## crystalline TaN gate electrode on amorphous ZrO2, with 7 O/nm² at the interface
ML-r²SCAN results
remark: a learned potential made the glass
unrelaxed work of separation: 3.9 J/m^2

## largely disordered AuTi gate electrode on amorphous HfO2
ML-r²SCAN results
remark: a learned potential made the glass
unrelaxed work of separation: 3.3 J/m^2

## NbSi3 gate electrode on amorphous SiO2
ML-r²SCAN results
remark: a learned potential made the glass
unrelaxed work of separation: 0.5 J/m^2

## crystalline Zr3Nb gate electrode on amorphous ZrO2
ML-r²SCAN results
remark: a learned potential made the glass
unrelaxed work of separation: 4.3 J/m^2

## crystalline MoSrC2 on amorphous HfO2 with 4.5 O/nm² between them
ML-r²SCAN results
remark: a learned potential made the glass
unrelaxed work of separation: 2.9 J/m^2

## Cr3Al on amorphous Al2O3
ML-r²SCAN results
remark: a learned potential made the glass
unrelaxed work of separation: 1.7 J/m^2

## crystalline ZrC gate electrode on amorphous Al2O3
ML-r²SCAN results
remark: a learned potential made the glass
unrelaxed work of separation: 1.6 J/m^2

## CuTa on amorphous ZrO2
ML-r²SCAN results
remark: a learned potential made the glass
unrelaxed work of separation: 2.2 J/m^2

## PdZr gate electrode on amorphous SiO2
ML-r²SCAN results
remark: a learned potential made the glass
unrelaxed work of separation: 2.0 J/m^2

## crystalline Ru3Cu gate electrode on amorphous HfO2
ML-r²SCAN results
remark: a learned potential made the glass
unrelaxed work of separation: 1.5 J/m^2

## crystalline W3TaN4 gate electrode on amorphous SiO2
ML-r²SCAN results
remark: a learned potential made the glass
unrelaxed work of separation: 0.6 J/m^2

## NbPt3 gate electrode on amorphous HfO2
ML-r²SCAN results
remark: a learned potential made the glass
unrelaxed work of separation: 2.2 J/m^2

## crystalline Hf3VN4 gate electrode on amorphous HfO2
ML-r²SCAN results
remark: a learned potential made the glass
unrelaxed work of separation: 2.5 J/m^2

## Y3W gate electrode on amorphous Al2O3
ML-r²SCAN results
remark: a learned potential made the glass
unrelaxed work of separation: 3.6 J/m^2

## CuOs gate electrode on amorphous Al2O3
ML-r²SCAN results
remark: a learned potential made the glass
unrelaxed work of separation: 1.3 J/m^2

## Re3Sc gate electrode on amorphous ZrO2
ML-r²SCAN results
remark: a learned potential made the glass
unrelaxed work of separation: 3.9 J/m^2

## RuMo gate electrode on amorphous Al2O3, with 2 O/nm² at the interface
ML-r²SCAN results
remark: a learned potential made the glass
unrelaxed work of separation: 2.1 J/m^2

## crystalline SiC gate electrode on amorphous ZrO2
ML-r²SCAN results
remark: a learned potential made the glass
unrelaxed work of separation: 3.0 J/m^2

## NiZr gate electrode on amorphous HfO2
ML-r²SCAN results
remark: a learned potential made the glass
unrelaxed work of separation: 3.3 J/m^2

## crystalline TiAlN2 on amorphous Al2O3 with 4.5 O/nm² between them
ML-r²SCAN results
remark: a learned potential made the glass
unrelaxed work of separation: 4.7 J/m^2

## Ta3Ca on amorphous ZrO2
ML-r²SCAN results
remark: a learned potential made the glass
unrelaxed work of separation: 3.0 J/m^2

## Zn3Ru gate electrode on amorphous HfSiO4, with 7 O/nm² at the interface
ML-r²SCAN results
remark: a learned potential made the glass
unrelaxed work of separation: 2.0 J/m^2

## CoSr gate electrode on amorphous HfO2
ML-r²SCAN results
remark: a learned potential made the glass
unrelaxed work of separation: 2.3 J/m^2

## crystalline ScZrN2 gate electrode on amorphous Al2O3
ML-r²SCAN results
remark: a learned potential made the glass
unrelaxed work of separation: 1.7 J/m^2

## Mo3Ir gate electrode on amorphous ZrO2
ML-r²SCAN results
remark: a learned potential made the glass
unrelaxed work of separation: 3.0 J/m^2

## crystalline HfWN2 gate electrode on amorphous HfO2, with 2 O/nm² at the interface
ML-r²SCAN results
remark: a learned potential made the glass
unrelaxed work of separation: 4.2 J/m^2

## Os3Ti gate electrode on amorphous SiO2
ML-r²SCAN results
remark: a learned potential made the glass
unrelaxed work of separation: 1.7 J/m^2

## crystalline WN gate electrode on amorphous ZrO2, with 4.5 O/nm² at the interface
ML-r²SCAN results
remark: a learned potential made the glass
unrelaxed work of separation: 4.2 J/m^2

## Sb3Pd gate electrode on amorphous ZrO2
ML-r²SCAN results
remark: a learned potential made the glass
unrelaxed work of separation: 0.2 J/m^2

## MgPb gate electrode on amorphous SiO2
ML-r²SCAN results
remark: a learned potential made the glass
unrelaxed work of separation: 0.5 J/m^2

## crystalline MoTa on amorphous Al2O3
ML-r²SCAN results
remark: a learned potential made the glass
unrelaxed work of separation: 2.7 J/m^2

## Pt3Ba gate electrode on amorphous SiO2
ML-r²SCAN results
remark: a learned potential made the glass
unrelaxed work of separation: 1.1 J/m^2